Estimated by a model fitted to DFT

At the ML-r²SCAN+rVV10 level, CsCl-type VTc(110) on top of trigonal tantalum hemicarbide (011̄1) shows a work of separation (WoS) of 4.62 J/m².